compound, space group, theory, plasma frequency ω_p [eV]
SrY₅Cu₆, "Immm, orthorhombic", ML-DFT (r2SCAN), 4.14